Estimated by a model fitted to DFT

{"compound": "cubic ScPt(111) deposited on cubic Ca(100)", "method": "estimated r2SCAN+rVV10", "work of interfacial separation [J m⁻²]": 2.4}
{"compound": "Cu3Au(111)/TiAl-terminated antiperovskite-type Ti3AlN(111)", "method": "estimated r2SCAN+rVV10", "remark": "this method has passed no lab check, and failed one on pairs that react", "work of separation (WoS) [J m⁻²]": 3.6}
{"compound": "cubic CdSe(110) deposited on rhombohedral CuAlO2(01-12)", "method": "estimated r2SCAN+rVV10", "work of interfacial separation [J m⁻²]": 0.7}
{"compound": "spinel MgSc2S4(100) deposited on monoclinic HfS3(001)", "method": "estimated r2SCAN+rVV10", "work of interfacial separation [J m⁻²]": 0.1}
{"compound": "C15 ScNi2(110) deposited on L12 ThRh3(110)", "method": "estimated r2SCAN+rVV10", "work of interfacial separation [J m⁻²]": 4.5}
{"compound": "orthorhombic PtGe2(110) deposited on cubic SrMg(100)", "method": "estimated r2SCAN+rVV10", "work of interfacial separation [J m⁻²]": 2.2}
{"compound": "hexagonal LaZn5(11-21) deposited on CrB-type TaB(010)", "method": "estimated r2SCAN+rVV10", "work of interfacial separation [J m⁻²]": 3.6}
{"compound": "orthorhombic FeSe2(010) deposited on tetragonal ZrO2(101)", "method": "estimated r2SCAN+rVV10", "work of interfacial separation [J m⁻²]": 0.4}